Estimates for ideal, clean interfaces

a film of Cu3Al (001) (Pmmn) on GeSb2Te4 (0001) (R-3m) was studied in ML-predicted r2SCAN+rVV10 (remark: this method failed a lab check: work of separation), where its interfacial work of separation equals 0.91 J m⁻².